formula, space group, functional, lowest plasmon excitation energy [eV]
Au4BaSi, "P6/mmm, No. 191", ML-r²SCAN, 9.9
YNiAl5, Cmcm, ML-r²SCAN, 15.6
Cr3P2Sb, "I41md, No. 109", ML-r²SCAN, 19.2
Au3ScZn2, "P4/mmm, No. 123", ML-r²SCAN, 11.4
CrMo2Nb, "Pmma, No. 51", ML-r²SCAN, 10.9
PtW5, "P-62m, No. 189", ML-r²SCAN, 15.9
Ag3Hf, "I41md, No. 109", ML-r²SCAN, 10.3
CuO8W2Yb, "P2/c, No. 13", ML-r²SCAN, 4.9
Sc2SnTl, "F-43m, No. 216", ML-r²SCAN, 12.7
Ga7Ir2Pd, "P-4m2, No. 115", ML-r²SCAN, 15.8
AgBa5Ga8Sc2Zn, "Pmmm, No. 47", ML-r²SCAN, 10.8
AlRu2Si, "P4/mmm, No. 123", ML-r²SCAN, 6.9
In3La3Mg8Sb4Zn8, "P2/m, No. 10", ML-r²SCAN, 12.4
La4Mg9In4Sn24Pd12, Pmmn, ML-r²SCAN, 13.1
CaAlZn6Ga7Cu11, P-1, ML-r²SCAN, 13.5
Ga2LaPt2Sc, "P-3m1, No. 164", ML-r²SCAN, 13.3